Q: What does ML-hybrid DFT (HSE06) give for a mercury-on-sulfur antisite defect in CdHg₂S₃ (Cmc2₁, orthorhombic) (remark: further charges may be stable)?
A: The E(+/0) - E_VBM is 1.06 eV.